{"compound": "PdBi2 contact to monolayer GeSe", "method": "ML-r2SCAN+rVV10 with HSE06 band edges", "remark": "this method failed a lab check", "electron barrier [eV]": 0.73}
{"compound": "HfSiS contact to monolayer HfS2", "method": "ML-r2SCAN+rVV10 with HSE06 band edges", "remark": "this method failed a lab check", "electron barrier [eV]": 0.25}